Properties predicted by machine learning for known or invented materials (not simulated directly).

| crystal | symmetry | system | method | remark | result |
|---|---|---|---|---|---|
| Al1 Cu2 Hf1 | Fm-3m, no. 225 | (100) slab | ML-DFT (r2SCAN) | - | surface energy per unit area 2.12 J/m^2 |
| ZnMgS (Zn content 25%)/gallium arsenide (substrate: Zn0.6875Cd0.3125S(001)) | - | - | ML-HSE06 + spin-orbit coupling | this method failed a lab check | CBO (GaAs relative to Zn0.25Mg0.75S) -0.29 eV |